Estimates for ideal, clean interfaces

a LaPb3(110) (Pm-3m)/CuInTe2(110) (I-42d) stack was studied in ML-estimated r²SCAN+rVV10 (remark: this method failed a lab check: work of separation), where its work of separation W_sep equals 1 J/m².

Pnma HfSi(210) on P63/mmc Pt2B(0001) was studied in ML-estimated r²SCAN+rVV10, where its work of separation W_sep equals 3.66 J/m².